Neural-network predictions (not first-principles results).

cubic GeN2 (space group Pa-3), substitutional vanadium impurity at the germanium site
functional: an ML model of the study of a defect (r²SCAN, against HSE06's band edges)
remark: further charges may be stable
defect formation energy at mid-gap under the most favorable growth conditions: 0.1 eV

Nb4N5 on diamond(110)
functional: ML-r2SCAN meta-GGA
interfacial energy per unit area (γ_int): 4.4 J m-2

triclinic Ba20H18Sr2O6 (space group P-1)
functional: ML-r²SCAN+rVV10
shear modulus μ: 14 GPa

orthorhombic Cs12Na3SbAs4 (space group Cmcm)
functional: ML-r²SCAN+rVV10
formation energy from the elements: -0.5 eV per atom

Sc3CuZn3 (space group Imm2), (130) surface
functional: an ML model of the study of adsorption in HSE06+D4 (starting from r²SCAN's structures)
H* adsorption energy ΔE_ads (hybrid DFT, HSE06+D4): -1.1 eV

monoclinic ZnMg(SO4)2 (space group P21/c)
functional: ML-r²SCAN and HSE06
static ε_r: 7

amorphous Si-La-Y-O (cation ratio Si:La:Y = 61:32:7)
functional: ML-r2SCAN meta-GGA
remark: a learned potential made the glass
form. energy: -3.3 eV per atom

cubic NaZnF3 (space group Pm-3m)
functional: ML-HSE06 hybrid DFT
ε_inf: 2.1

Zr0.9Zn0.1O1.9/4H-SiC stack
functional: ML-r²SCAN with hybrid band edges
remark: a learned potential made the glass; this method failed a lab check
conduction-edge offset (barrier for electrons): 0.3 eV

cubic Lu2MgO4(111) slab (space group Fd-3m)
functional: ML-RPBE
RPBE adsorption energy of H: -0.2 eV

amorphous P69Hf19Ge12 oxide
functional: ML-r²SCAN+rVV10
remark: a learned potential made the glass
density: 3.6 g/cm³

orthorhombic Ba2SrSb2 (space group Pnma), temperature: 300
functional: ML-r²SCAN+rVV10
mean κ_lat at 300 K with no phonon–isotope scattering (r2SCAN phonon BTE): 0.5 W/mK

amorphous Al78W13Ge9 oxide
functional: ML-r²SCAN with HSE06's shift
remark: a learned potential made the glass; this method failed a lab check
predicted Tauc-plot optical bandgap: 4.5 eV

Sn(100) on Ti2N(111) (anti-rutile structure)
functional: ML-r²SCAN+rVV10
remark: this method failed a lab check
work of interfacial separation per unit area: 1.9 J m-2

TaPd2Te2 (2L)
functional: ML-r²SCAN+rVV10
remark: this method failed a lab check
separation work: 0.37 J m-2

ScInH2Se2O2 (space group P2/c), at 300 K
functional: ML-r2SCAN meta-GGA
κ_L (isotopically pure): 2.7 W/mK

Sc2C(0001)/BAs(100) Schottky contact
functional: ML-r²SCAN+rVV10 with HSE06 band edges
remark: this method failed a lab check
n-type Schottky barrier height: 1.2 eV

amorphous Si63Ga37 oxynitride with 32% N
functional: ML-HSE06 hybrid DFT
remark: a learned potential made the glass
predicted bandgap energy with band tails included: 4.0 eV

orthorhombic AcLu6ScO12 (space group Imma)
functional: ML-r2SCAN meta-GGA
remark: without LO-TO splitting
top zone-centre optical mode: 651 cm^-1

amorphous Hf74La19Si7 oxynitride with 80% N
functional: ML-r²SCAN+rVV10
remark: a learned potential made the glass
energy of formation from the elements: -2.1 eV per atom

Os3Pd/SiO2 stack
functional: ML-r2SCAN meta-GGA
remark: a learned potential made the glass; this method failed a lab check
WF_eff: 4.5 eV

orthorhombic Zn(OH)Br(001) slab (space group Pbca)
functional: ML-r2SCAN meta-GGA
ionisation energy: 6.9 eV

monoclinic SrLaMgTaO6 (space group Pc), substitutional mercury impurity at the magnesium site (Hg_Mg), in the growth that favours it most
functional: ML-r²SCAN with HSE06 band edges
remark: further charges may be stable
E_form (E_F at midgap): 1.3 eV

NiRh2Bi6 (space group Pnnm)
functional: ML-r2SCAN meta-GGA
resistivity ρ at 300 K: 36 micro-ohm cm